tetragonal TaCuAl₂ (P4/mmm) was studied in ML-r²SCAN, where its R at λ = 650 nm equals 46.9 %.